Crystal & Symmetry & Functional & Effective hole mass [m_0] \\
\hline
Na2VF6 & C2/m & ML-r²SCAN+U & 15.2 \\